Machine-learning estimates, not calculations

Fm3̄m Co₂FeAl(100) on a P6₃/mmc VP(101̄0) substrate by estimated r²SCAN+rVV10 => work of separation 4.01 J/m^2
Fd3̄m ZrMo₂(111) on a P6₃/mmc C(0001) substrate by estimated r²SCAN+rVV10 => work of separation 1.22 J/m^2
Pbcn W₂C(111) on a Pm3̄m TiTc(100) substrate by estimated r²SCAN+rVV10 => work of separation 6.03 J/m^2
P6₃/mmc Zn(0001) on a P6₃/mmc ScTe(101̄0) substrate by estimated r²SCAN+rVV10 => work of separation 0.47 J/m^2
Pnma SrNbO3(010) on P21/c ZnAs2(100) by estimated r²SCAN+rVV10 (remark: this method failed a lab check: work of separation) => work of separation 1.11 J/m^2
Pnnm CuSe₂(010) on a Pmn2₁ Cu₂CdSiS₄(010) substrate by estimated r²SCAN+rVV10 (remark: this method failed a lab check: work of separation) => work of separation 0.29 J/m^2
Pnnm CuSe2(010) on Fm-3m Cu(111) by estimated r²SCAN+rVV10 => work of separation 1.6 J/m^2
Ag(001) bonded to Nb₂C(011̄1) (anti-CdI2 type) by estimated r²SCAN+rVV10 (remark: this method has passed no lab check, and failed one on pairs that react) => work of separation 2.39 J/m^2
Fm-3m NdSe(100) on Fm-3m SrTe(100) by estimated r²SCAN+rVV10 (remark: this method failed a lab check: work of separation) => work of separation 0.48 J/m^2
R-3m LaCuO2(11-20) on P-421m BaS3(101) by estimated r²SCAN+rVV10 => work of separation 0.62 J/m^2
Ima2 Ba₂In₂O₅(100) on a F4̄3m ZnTe(100) substrate by estimated r²SCAN+rVV10 => work of separation 2.39 J/m^2
P6₃/mmc InSe(0001) on a Fm3̄m TbN(100) substrate by estimated r²SCAN+rVV10 => work of separation 0.45 J/m^2